Formula & Symmetry & Functional & E$_{coh}$ [eV/atom] \\
\hline
Sr3Rh2Ir & C2/m & ML-DFT-r2SCAN & 4.16 \\